Rough figures, taken from calculations and perturbed at random

ferroelectric orthorhombic HfO2, Ta–Mg complex (Ta_Hf–Mg_Hf) by approximate HSE (remark: the host may rearrange around Mg_Hf–Ta_Hf(+2); the host may rearrange around Mg_Hf–Ta_Hf(+1); a lower state of Mg_Hf–Ta_Hf(+2) may be missing) -> (+2/+1) charge transition level above the VBM 0.03 eV